Machine-learning estimates for possibly hypothetical materials:

Q: What does ML-r²SCAN give for BaPr2CdO5 in I4/mcm?
A: The conduction-band effective mass is 0.57 m0.